# Output of a DFT surrogate for possibly hypothetical materials (not simulated directly)

Task: estimate the ML-r2SCAN+rVV10 result for tetragonal Dy2O2Te(103) with a 4H-CdBr2(0001) [4H polytype] overlayer, coincidence cell 2 (remark: this method failed a lab check).
Answer: W_sep 0.32 J/m2

Q: What does ML-r2SCAN+rVV10 give for AgUF6 (space group C2/m)?
A: The effective mass of a hole (m*_h) is 6.8 m_0.